Surrogate-model predictions

Crystal & Symmetry & System & Method & Remark & Result \\
\hline
α-quartz silica & P3$_2$21 & hafnium interstitial migration, neutral charge state & ML-predicted HSE06 & - & migration barrier 1.2 eV \\
zinc-blende cadmium telluride & F-43m & chromium interstitial migration, 3+ charge state & estimated HSE06 & - & migration barrier 0.96 eV \\
monoclinic zirconia & P2$_1$/c & lithium–hafnium defect pair (Li$_{\mathrm{Zr}}$–Hf$_{\mathrm{Zr}}$) & estimated HSE06 & shallow levels aren't counted & (0/−1) acceptor level above the valence band 1.08 eV \\
o-hafnium oxide & Pca2$_1$ & nitrogen–nitrogen defect pair (N$_{\mathrm{O}}$–N$_{\mathrm{O}}$) & estimated HSE06 & - & E$_b$ for (N$_{\mathrm{O}}$-N$_{\mathrm{O}}$)$^{+1}$ formed from N$_{\mathrm{O}}^{0}$ + N$_{\mathrm{O}}^{+1}$ (isolated defects minus complex) 2.31 eV \\
SiC & F-43m & Ni migration by the interstitial mechanism, 3C, charge +2 & ML-estimated r2SCAN & - & migration barrier 2.75 eV \\
HfZrO4 & Pc & Al on Zr's site next to Mn on Zr's site, an ordered alloy & surrogate HSE06 & - & E$_b$ for (Al$_{\mathrm{Zr}}$-Mn$_{\mathrm{Zr}}$)$^{-2}$ formed from Al$_{\mathrm{Zr}}^{-1}$ + Mn$_{\mathrm{Zr}}^{-1}$ (isolated defects minus complex) 0.1 eV \\
zinc-blende InP & F-43m & vacancy of In next to interstitial Cl & ML-estimated HSE06 & - & E$_b$ for (v$_{\mathrm{In}}$-Cl$_{\mathrm{i}}$)$^{+1}$ formed from v$_{\mathrm{In}}^{0}$ + Cl$_{\mathrm{i}}^{+1}$ (isolated defects minus complex) 1.5 eV \\
wurtzite aluminum nitride & P6$_3$mc & nitrogen–silver defect pair (N$_{\mathrm{i}}$–Ag$_{\mathrm{Al}}$) & estimated HSE06 & - & E$_b$ for (Ag$_{\mathrm{Al}}$-N$_{\mathrm{i}}$)$^{-1}$ formed from Ag$_{\mathrm{Al}}^{-1}$ + N$_{\mathrm{i}}^{0}$ (isolated defects minus complex) 1.83 eV \\
2H-tungsten diselenide & - & sodium–phosphorus defect pair (Na$_{\mathrm{i}}$–P$_{\mathrm{Se}}$) & surrogate HSE06 & - & E$_b$ for (P$_{\mathrm{Se}}$-Na$_{\mathrm{i}}$)$^{0}$ formed from P$_{\mathrm{Se}}^{-1}$ + Na$_{\mathrm{i}}^{+1}$ (isolated defects minus complex) 0.53 eV \\
zinc-blende GaSb & F-43m & Ga on Sb's site next to P on Ga's site & ML-estimated HSE06 & - & E$_b$ for p-type limit, E$_F$ = E$_v$ (isolated defects minus complex) 1.17 eV \\
cubic diamond (carbon) & - & lithium–silicon defect pair (Li$_{\mathrm{i}}$–Si$_{\mathrm{C}}$) & ML-predicted HSE06 & shallow levels aren't counted & (0/−1) acceptor level above the valence band 4.41 eV \\
ZnS & F-43m & Al migration by the vacancy mechanism, zinc-blende, on Zn's site, paired with a vacancy of Zn, charge -1 & surrogate r2SCAN & - & migration barrier 1.63 eV \\
theta-alumina & - & sulfur–nitrogen defect pair (S$_{\mathrm{O}}$–N$_{\mathrm{O}}$) & ML-HSE06 & shallow levels aren't counted & (+1/0) donor level above the valence band 2.79 eV \\
diamond cubic silicon & - & palladium–germanium defect pair (Pd$_{\mathrm{Si}}$–Ge$_{\mathrm{Si}}$) & ML-HSE06 & - & E$_b$ for (Ge$_{\mathrm{Si}}$-Pd$_{\mathrm{Si}}$)$^{-1}$ formed from Ge$_{\mathrm{Si}}^{0}$ + Pd$_{\mathrm{Si}}^{-1}$ (isolated defects minus complex) 0.01 eV \\
bixbyite scandium oxide & Ia-3 & diffusion of oxygen-site fluorine via oxygen vacancies, 3+ charge state & estimated r2SCAN & - & migration barrier 1.15 eV \\
zircon-type ZrSiO$_4$ & I4$_1$/amd & sulfur interstitial migration, neutral charge state & ML-HSE06 & - & migration barrier 0.43 eV \\
IGZO (InGaZnO$_4$) & P2/m & titanium–magnesium defect pair (Ti$_{\mathrm{Zn}}$–Mg$_{\mathrm{Zn}}$), ordered alloy phase & estimated HSE06 & - & E$_b$ for (Mg$_{\mathrm{Zn}}$-Ti$_{\mathrm{Zn}}$)$^{+2}$ formed from Mg$_{\mathrm{Zn}}^{0}$ + Ti$_{\mathrm{Zn}}^{+2}$ (isolated defects minus complex) 0.05 eV \\
zinc-blende ZnSe & F-43m & diffusion of zinc-site titanium via zinc vacancies, neutral charge state & ML-r2SCAN & - & migration barrier 1.56 eV \\
wurtzite ZnO & P63mc & C on Zn's site next to Na on Zn's site & surrogate HSE06 & - & E$_b$ for (C$_{\mathrm{Zn}}$-Na$_{\mathrm{Zn}}$)$^{+1}$ formed from C$_{\mathrm{Zn}}^{+2}$ + Na$_{\mathrm{Zn}}^{-1}$ (isolated defects minus complex) 1.41 eV \\
beta-silicon nitride & - & oxygen–sodium defect pair (O$_{\mathrm{N}}$–Na$_{\mathrm{Si}}$) & ML-HSE06 & - & E$_b$ for E$_F$ = E$_v$ + E$_g$/2 (isolated defects minus complex) 3.64 eV \\
zinc-blende GaAs & F-43m & Sn on Ga's site next to Ta on Ga's site & ML-estimated HSE06 & - & E$_b$ for (Sn$_{\mathrm{Ga}}$-Ta$_{\mathrm{Ga}}$)$^{+2}$ formed from Sn$_{\mathrm{Ga}}^{+1}$ + Ta$_{\mathrm{Ga}}^{+1}$ (isolated defects minus complex) -0.23 eV \\
wurtzite gallium nitride & - & zirconium–zinc defect pair (Zr$_{\mathrm{Ga}}$–Zn$_{\mathrm{Ga}}$) & surrogate HSE06 & - & E$_b$ for neutral pair from neutral constituents (isolated defects minus complex) 3.43 eV \\
zinc-blende AlAs & F-43m & interstitial H next to interstitial vanadium (V, which isn't a vacancy) & surrogate HSE06 & - & E$_b$ for n-type limit, E$_F$ = E$_c$ (isolated defects minus complex) 0.8 eV \\
quartz-type germanium dioxide & - & lanthanum–fluorine defect pair (La$_{\mathrm{Ge}}$–F$_{\mathrm{O}}$) & ML-estimated HSE06 & shallow levels aren't counted & (+2/+1) double donor level above the valence band 0.67 eV \\
monoclinic gallium oxide & - & selenium–germanium defect pair (Se$_{\mathrm{O}}$–Ge$_{\mathrm{Ga}}$) & ML-predicted HSE06 & - & E$_b$ for (Ge$_{\mathrm{Ga}}$-Se$_{\mathrm{O}}$)$^{+1}$ formed from Ge$_{\mathrm{Ga}}^{+1}$ + Se$_{\mathrm{O}}^{0}$ (isolated defects minus complex) -0.07 eV \\
rhombohedral lanthanum aluminate & R-3c & chromium–zirconium defect pair (Cr$_{\mathrm{i}}$–Zr$_{\mathrm{La}}$) & surrogate HSE06 & shallow levels aren't counted & (+1/0) donor level above the valence band 4.55 eV \\
hexagonal lanthanum oxide & - & nitrogen–nitrogen defect pair (N$_{\mathrm{O}}$–N$_{\mathrm{O}}$) & surrogate HSE06 & shallow levels aren't counted & (+1/−2) transition level below the conduction band 2.55 eV \\
2H-MoS2 & P63/mmc & Cl on S's site next to interstitial Li & ML-HSE06 & - & E$_b$ for (Cl$_{\mathrm{S}}$-Li$_{\mathrm{i}}$)$^{+1}$ formed from Cl$_{\mathrm{S}}^{0}$ + Li$_{\mathrm{i}}^{+1}$ (isolated defects minus complex) -0.05 eV \\
zinc-blende SiGe & F-43m & B on Si's site next to S on Ge's site, an ordered alloy & estimated HSE06 & - & E$_b$ for (B$_{\mathrm{Si}}$-S$_{\mathrm{Ge}}$)$^{+1}$ formed from B$_{\mathrm{Si}}^{-1}$ + S$_{\mathrm{Ge}}^{+2}$ (isolated defects minus complex) 0.82 eV \\
diamond-cubic germanium & Fd-3m & silicon–fluorine defect pair (Si$_{\mathrm{Ge}}$–F$_{\mathrm{Ge}}$) & ML-predicted HSE06 & shallow levels aren't counted & (+1/0) donor level above the valence band 0.42 eV \\
zinc-blende boron nitride & F-43m & rhenium interstitial migration, 3+ charge state & surrogate r2SCAN & - & migration barrier 2.4 eV \\